Note: every value here is a machine-learned estimate of the named method's result; none was calculated or measured. Some random noise has been added.

System: bulk 2H-WSe2 with the S interstitial sitting right next to the F interstitial (remark: all defects neutral); functional: ML-predicted HSE06; binding energy: 0.22 eV.
With the ML-predicted r2SCAN functional, the interface segregation energy for the MoNi4/Si(111) interface with the N-on-Si substitution (remark: an idealized interface) works out to -2.5 eV.
ML-predicted r2SCAN predicts the interfacial work of separation (both surfaces relaxed, impurity retained by the one that binds it more strongly) for an interface holding 8.3e14 F atoms per square centimetre between Pd(111) and ζ-Fe2N-type Mo2C(101) (remark: not checked against measurements) to be 0.55 J/m².
For the neutral-state binding energy for a defect pair in wurtzite AlN with Pt occupying one Al site next to the O-on-N substitution, the ML-predicted HSE06 value is 1.9 eV.
The total binding energy (neutral cluster relative to all its separate neutral parts, positive if bound) obtained with ML-predicted HSE06 for a monovacancy with two Se and one B substituted in its first shell in Ge (Fd-3m) is 4.72 eV.
This section concerns Cl occupying one O site as a nearest neighbour of one Cu atom in an interstitial position in CeO2, whose neutral complex binding energy in ML-predicted HSE06 is 0.4 eV.
Within the ML-predicted HSE06 approximation, the pair dissociation energy (energy needed to split the neutral pair into isolated neutral defects) for the Cr_i defect and interstitial Ta in adjacent positions in the litharge-type SnO lattice takes the value 0.42 eV.
Modelling the first-neighbour pair formed by a single Ta atom replacing Si and the Cr_Si substitutional defect in silicon with ML-predicted HSE06, one finds that the binding energy (neutral pair relative to its separate neutral parts, positive if bound) is about 2.5 eV.
Using ML-predicted r2SCAN+rVV10, we find that the relaxed separation work (lower of the values for leaving the impurity on the film or on the substrate) for Bi(0001) on TiSi2(010) (C49 structure) with 2.00 ML of Cl trapped beneath the film (remark: this method has passed no lab check, and failed one on pairs that react) is 0.5 J/m2.
The total binding energy (neutral cluster relative to all its separate neutral parts, positive if bound) that ML-predicted HSE06 assigns to the SeMg3V cluster in germanium is 5.07 eV.
For Cl substituting for S and substitutional Sc on the Mo site on neighbouring sites in monolayer MoS2, the ML-predicted HSE06 binding energy (separated minus paired, all defects neutral) is 2.3 eV.
The ML-predicted r2SCAN+rVV10 functional places the work of separation (relaxed separated slabs minus the joined interface, per unit area, with the impurity on its preferred side) for Ce(001) on TaSi2(10-11) (C40 structure) with Zr at 5.4 atoms per nm² trapped beneath the film (remark: this method has passed no lab check, and failed one on pairs that react) at 2.0 J/m2.
The ML-predicted r2SCAN+rVV10 interfacial work of separation for the Pt(111)/RuO2(110) (rutile structure) interface with F impurities at 1.1e15 cm⁻² (remark: this method has passed no lab check, and failed one on pairs that react) is 1.6 J/m².
If you need the interfacial segregation energy for the Hf_i defect at the plane of contact between amorphous Ta0.7La0.3O2.2 and Si(001) (remark: an idealized interface; a learned potential made the glass), ML-predicted r2SCAN gives -4.0 eV.
For the interfacial work of separation (both surfaces relaxed, impurity retained by the one that binds it more strongly) for Nb(110) on niobium monoxide-type NbO(110) with a sheet density of 1.0e15 Ti atoms per cm² between them (remark: this method has passed no lab check, and failed one on pairs that react), the ML-predicted r2SCAN+rVV10 value is 4.10 J/m².
We report the ML-predicted r2SCAN best-site segregation energy for a single Ag interstitial at the Si(001) face beneath a layer of NbGe2 (CrSi2 type) (remark: an idealized interface) as -2.32 eV.
Going by ML-predicted HSE06, the pairing energy (isolated neutral defects minus neutral pair, positive if bound) for the nearest-neighbour pair of the Cu-on-Si substitution and the F interstitial in SiGe should be 1.25 eV.
ML-predicted r2SCAN | the S_i defect placed at the TiB2-on-Ge(001) interface (remark: an idealized interface) | segregation energy (dopant energy at the best interface site minus that inside the semiconductor) | about -2.5 eV
